Machine-learning estimates for possibly hypothetical materials:

Compound & Symmetry & Theory & Remark & Result \\
\hline
monolayer antimonene on Fe(100) & - & ML-r²SCAN+rVV10 with HSE06 band edges & this method failed a lab check & electron barrier 1.0 eV \\
Ni(100)/SrWO$_{4}$(001) interface & - & ML-r²SCAN+rVV10 & this method failed a lab check & work of separation 1.1 J/m² \\
SrMn$_{2}$VO$_{8}$As & Ibca & ML-r²SCAN+U & - & formation energy -2.3 eV per atom \\
Al$_{18}$O$_{21}$N$_{4}$ & R32 & ML-r²SCAN, quasi-harmonic to first order & - & mean linear thermal expansion at 300 K by r2SCAN 5 10⁻⁶/K \\